## amorphous Al54Se46 oxide
ML-r2SCAN+rVV10 results
remark: a learned potential made the glass
average coordination number of the cations: 4.25

## amorphous Pb78Ti22 oxide
ML-r2SCAN+rVV10 results
remark: a learned potential made the glass
average coordination number of the cations: 4.65

## a-HfO₂–GeO₂ (89 mol% HfO₂, 11 mol% GeO₂)
ML-r2SCAN+rVV10 results
remark: a learned potential made the glass
average coordination number of the cations: 6.22

## amorphous Mg51Ge28As14In7 oxide
ML-r2SCAN+rVV10 results
remark: a learned potential made the glass
average coordination number of the cations: 4.80

## a-SnO₂–WO₃–In₂O₃ (71.8 mol% SnO₂, 25.6 mol% WO₃, 2.6 mol% In₂O₃)
ML-r2SCAN+rVV10 results
remark: a learned potential made the glass
average coordination number of the cations: 5.68

## a-Ta₂O₅–ZrO₂–Al₂O₃ (30.9 mol% Ta₂O₅, 52.9 mol% ZrO₂, 16.2 mol% Al₂O₃)
ML-r2SCAN+rVV10 results
remark: a learned potential made the glass
average coordination number of the cations: 5.77

## a-Sc₂O₃–La₂O₃–HfO₂ (45.8 mol% Sc₂O₃, 41.1 mol% La₂O₃, 13.1 mol% HfO₂)
ML-r2SCAN+rVV10 results
remark: a learned potential made the glass
average coordination number of the cations: 6.23

## a-Al₂O₃–HfO₂–ZrO₂–La₂O₃ (25.9 mol% Al₂O₃, 35.4 mol% HfO₂, 28.6 mol% ZrO₂, 10.2 mol% La₂O₃)
ML-r2SCAN+rVV10 results
remark: a learned potential made the glass
average coordination number of the cations: 5.83

## amorphous Al81Ni19 oxide
ML-r2SCAN+rVV10 results
remark: a learned potential made the glass
average coordination number of the cations: 4.62

## a-Si₀.₇Al₀.₃O₀.₆₉N₀.₇₈
ML-r2SCAN+rVV10 results
remark: a learned potential made the glass
average coordination number of the cations: 4.07

## a-SiO₂–Al₂O₃–SnO₂–Ga₂O₃ (53.5 mol% SiO₂, 18.5 mol% Al₂O₃, 19.1 mol% SnO₂, 8.9 mol% Ga₂O₃)
ML-r2SCAN+rVV10 results
remark: a learned potential made the glass
average coordination number of the cations: 4.42

## amorphous Al72Ti28 oxide
ML-r2SCAN+rVV10 results
remark: a learned potential made the glass
average coordination number of the cations: 4.93

## amorphous B66Si34 oxide
ML-r2SCAN+rVV10 results
remark: a learned potential made the glass
average coordination number of the cations: 3.41

## a-Al₂O₃–ZrO₂–B₂O₃ (33.8 mol% Al₂O₃, 59.2 mol% ZrO₂, 7 mol% B₂O₃)
ML-r2SCAN+rVV10 results
remark: a learned potential made the glass
average coordination number of the cations: 5.29

## amorphous Y62Ta38 oxide
ML-r2SCAN+rVV10 results
remark: a learned potential made the glass
average coordination number of the cations: 6.42

## amorphous Ta57Al22Ba21 oxide
ML-r2SCAN+rVV10 results
remark: a learned potential made the glass
average coordination number of the cations: 5.94